Output of a DFT surrogate

I4AlB2 (space group No. 63) by ML-r2SCAN meta-GGA → stiffness coefficient c12 6 GPa
Sr2LaRh4Sn3 (space group P-4m2) by ML-r2SCAN meta-GGA → stiffness coefficient c12 67 GPa
Ta2Ti3Nb8Te9Se18 (space group No. 129) by ML-r2SCAN+rVV10 → stiffness coefficient c12 35 GPa
YCaPt2Sn2 (space group No. 164) by ML-r2SCAN meta-GGA → stiffness coefficient c12 93 GPa
Nb12Sn4Sb3S21 (space group No. 182) by ML-r2SCAN meta-GGA → stiffness coefficient c12 43 GPa
Ba2CdAgN (space group No. 123) by ML-r2SCAN meta-GGA → stiffness coefficient c12 25 GPa
Pd9Au2Al (space group No. 123) by ML-r2SCAN meta-GGA → stiffness coefficient c12 167 GPa
HfZr2Mn6O12 (space group No. 91) by ML-r2SCAN+U+rVV10 → stiffness coefficient c12 109 GPa
CaZn2(TaO4)2 (space group No. 2) by ML-r2SCAN meta-GGA → stiffness coefficient c12 82 GPa
HfZr9Au2 (space group No. 123) by ML-r2SCAN meta-GGA → stiffness coefficient c12 81 GPa
ThRu2Si2 (space group No. 139) by ML-r2SCAN meta-GGA → stiffness coefficient c12 133 GPa
Sc4Fe2N (space group No. 1) by ML-r2SCAN meta-GGA → stiffness coefficient c12 56 GPa
Ti7Cr6CuGe7 (space group No. 102) by ML-r2SCAN meta-GGA → stiffness coefficient c12 87 GPa
La4Sr3Sn (space group No. 25) by ML-r2SCAN meta-GGA → stiffness coefficient c12 14 GPa
Ba6Al6SbRhO18 (space group No. 14) by ML-r2SCAN meta-GGA → stiffness coefficient c12 59 GPa
Au2IrCo3Ge4 (space group No. 115) by ML-r2SCAN meta-GGA → stiffness coefficient c12 114 GPa
Al3Ga2Ge14Pt21 (space group No. 225) by ML-r2SCAN meta-GGA → stiffness coefficient c12 144 GPa
BaSrNa2P2 (space group No. 164) by ML-r2SCAN+rVV10 → stiffness coefficient c12 22 GPa
NbCrIr2 (space group No. 123) by ML-r2SCAN meta-GGA → stiffness coefficient c12 189 GPa
BaSi7P10 (space group No. 1) by ML-r2SCAN meta-GGA → stiffness coefficient c12 33 GPa
C2H2N6 (space group No. 14) by ML-r2SCAN+rVV10 → stiffness coefficient c12 12 GPa
Sr9In2Ga (space group P4/mmm) by ML-r2SCAN meta-GGA → stiffness coefficient c12 11 GPa
SbNiIr (space group Imma) by ML-r2SCAN meta-GGA → stiffness coefficient c12 141 GPa
Au2BiSi (space group No. 123) by ML-r2SCAN meta-GGA → stiffness coefficient c12 78 GPa
YIn3S6 (space group No. 11) by ML-r2SCAN meta-GGA → stiffness coefficient c12 49 GPa
ZnV4Se8 (space group No. 216) by ML-r2SCAN meta-GGA → stiffness coefficient c12 42 GPa
ZrGe3 (space group Pm-3m) by ML-r2SCAN meta-GGA → stiffness coefficient c12 85 GPa
strontium squarate (space group No. 140) by ML-r2SCAN meta-GGA → stiffness coefficient c12 36 GPa
BaSrCaAsP (space group Cmc21) by ML-r2SCAN+rVV10 and r2SCAN → stiffness coefficient c12 26 GPa
K2Mg3F8 (space group No. 12) by ML-r2SCAN meta-GGA → stiffness coefficient c12 29 GPa
Mn2CoSi (space group No. 129) by ML-r2SCAN meta-GGA → stiffness coefficient c12 85 GPa
AgCoGeSe3 (space group Pca21) by ML-r2SCAN meta-GGA → stiffness coefficient c12 37 GPa